Task: estimate the ML-DFT-r2SCAN result for Co<sub>3</sub>Ir (P6<sub>3</sub>/mmc).
Answer: bulk modulus K 235 GPa

Q: What does ML-DFT-r2SCAN give for amorphous Si68Ge15Y11Zr6 oxide (remark: a learned potential made the glass)?
A: The ε<sub>s</sub> is 5.82.